MgBr2 (magnesium bromide) (No. 227), (311)-oriented surface by ML-r²SCAN → surface energy per unit area 0.25 J/m²
TaCu2Zn (P4/mmm), (100) surface by ML-r²SCAN → surface energy per unit area 2.14 J/m²
intermetallic FeCo2Pt2 (121) (No. 83) by ML-r²SCAN → surface energy per unit area 1.91 J/m²
YCu6In6 (Immm), (100) surface by ML-r²SCAN → surface energy per unit area 1.04 J/m²
ordered BeTe0.75S0.25 (11-20) (No. 160) by ML-r²SCAN → surface energy per unit area 0.36 J/m²
SrCu2Au3 (P6/mmm), (30-31) surface by ML-GGA-PBEsol → surface energy per unit area 1.08 J/m²
intermetallic Pt2TaAl (103) (No. 123) by ML-r²SCAN → surface energy per unit area 2.10 J/m²
rhodium boride (Rh3B2) (No. 214), (100)-oriented surface by ML-r²SCAN → surface energy per unit area 2.05 J/m²
SrCoMnF6 (R3), (0001) surface by ML-r²SCAN → surface energy per unit area 0.53 J/m²
Cu2IBr (P1), (1-32) surface by ML-r²SCAN → surface energy per unit area 0.10 J/m²
RbK3Au2As2 (Pm), (011) surface by ML-r²SCAN → surface energy per unit area 0.31 J/m²
scandium oxide (Sc3O) (No. 63), (221)-oriented surface by ML-GGA-PBEsol → surface energy per unit area 1.35 J/m²
intermetallic Fe14CoZn (010) (No. 65) by ML-r²SCAN → surface energy per unit area 2.35 J/m²
HPtZn (001) (No. 63) by ML-r²SCAN → surface energy per unit area 0.95 J/m²
Ir5As3O (P63/mcm), (0001) surface by ML-r²SCAN → surface energy per unit area 0.63 J/m²
gold gallium germanide (AuGaGe) (No. 216), (110)-oriented surface by ML-r²SCAN → surface energy per unit area 0.60 J/m²
nickel rhodium copper antimonide (NiRhCuSb) (No. 216), (311)-oriented surface by ML-r²SCAN → surface energy per unit area 1.22 J/m²
Ca4Al6Te12S (100) (No. 217) by ML-r²SCAN → surface energy per unit area 0.41 J/m²
SrAu2GeSe4 (100) (No. 23) by ML-r²SCAN → surface energy per unit area 0.18 J/m²
lithium nickel nitride (Li5NiN2) (No. 164), (01-12)-oriented surface by ML-r²SCAN → surface energy per unit area 0.56 J/m²
Hf4C3Sb (20-23) (No. 194) by ML-r²SCAN → surface energy per unit area 1.93 J/m²
intermetallic Ti2V2Mo3 (130) (No. 12) by ML-r²SCAN → surface energy per unit area 2.65 J/m²
tin copper oxide (SnCu2O4) (No. 12), (001)-oriented surface by ML-r²SCAN → surface energy per unit area 0.40 J/m²
Ag3GaSnO5 (P2/c), (11-1) surface by ML-r²SCAN+rVV10 → surface energy per unit area 1.01 J/m²
barium tantalum fluoride (BaTaF7) (No. 11), (10-1)-oriented surface by ML-r²SCAN → surface energy per unit area 0.32 J/m²
Na3P3O9·6H2O (010) (No. 2) by ML-r²SCAN+rVV10 → surface energy per unit area 0.37 J/m²
Au2SiO3 (010) (No. 19) by ML-r²SCAN → surface energy per unit area 0.64 J/m²
iridium tin antimonide (Ir2SnSb2) (No. 194), (11-22)-oriented surface by ML-r²SCAN → surface energy per unit area 1.01 J/m²
lanthanum scandium silicide (LaScSi) (No. 139), (001)-oriented surface by ML-r²SCAN → surface energy per unit area 0.61 J/m²
HSc4N3 (10-10) (No. 194) by ML-r²SCAN → surface energy per unit area 1.48 J/m²
magnesium beryllium tin arsenide (Mg11BeSn12As24) (No. 1), (1-11)-oriented surface by ML-r²SCAN → surface energy per unit area 0.69 J/m²
ZnFe3Al (P21/c), (001) surface by ML-r²SCAN → surface energy per unit area 1.59 J/m²